Predictions of a model fitted to DFT for known or invented materials.

At the ML-HSE06+D3 level, LiGeSe2 (P21/c) shows a predicted bandgap energy of 2.06 eV.
According to an ML model of a learned potential, non-crystalline Al0.73La0.21Si0.06Ox has a density (d) of 3.79 g/cm^3.
According to ML-r2SCAN meta-GGA, LiAg2SbS4 (Pmn21) has a hole effective mass of 1.12 m_0.
At the ML-r2SCAN meta-GGA level, La2AlO4(111) surface (Fd-3m) shows a meta-GGA (r2SCAN) adsorption energy for *H of -0.93 eV.
According to ML-r2SCAN meta-GGA, CaAl2S4(100) surface (Pnma) (from the bulk band edges) has an IP of 5.75 eV.
According to ML-r²SCAN+rVV10, C6H7Br2NO (Imm2) has an elastic shear modulus of 5.5 GPa.
At the ML-r2SCAN meta-GGA level, Ti10Al2V3B16 (Pmn21) shows an elastic shear modulus of 205 GPa.
According to ML-RPBE, Ta3WMn8(0001) surface (P3m1) has a DFT-RPBE adsorption energy E_ads of H of -0.78 eV.
At the ML-r²SCAN+rVV10 with HSE06 band edges level, the Na(110)–CaTiO3(100) interface shows an Ec − EF at the interface of -0.09 eV.
At the ML model of a dielectric-dependent hybrid+SOC level, the junction between Ca0.5Pb0.5SnO3 and Ba0.5Pb0.5HfO3 on SrTiO3(001) (remark: this method failed a lab check) shows an electron barrier from the first layer into the second layer of 0.13 eV.
At the ML-r2SCAN meta-GGA level, LaNbO3(TeO3) (P-1) shows a low-frequency dielectric constant of 18.0.
At the ML model of the study of a defect (r²SCAN, against HSE06's band edges) level, an As atom occupying an O lattice site in ordered In0.5Ga1.5O3 (Cm) (remark: further charges may be stable) shows a defect formation energy for a midgap Fermi level, minimized over the allowed atomic chemical potentials of 1.62 eV.
According to ML-HSE06+SOC, the junction between Si0.625Ge0.375 and GaAs on Si0.5Ge0.5(001) (remark: this method failed a lab check) has a hole barrier from the first layer into the second layer of -0.05 eV.
According to ML-r²SCAN+rVV10, Cu2Sb3Te9Pd2Rh6 (Pm) has an elastic shear modulus of 45.0 GPa.
According to ML-r2SCAN meta-GGA, Cs2Ca(SeO3)2 (R-3m) has a heat of formation of -1.80 eV/atom.
At the ML-r2SCAN meta-GGA level, a Hf3Ta electrode on a-Al2O3 (remark: a learned potential made the glass; this method failed a lab check) shows a metal gate effective work function of 3.66 eV.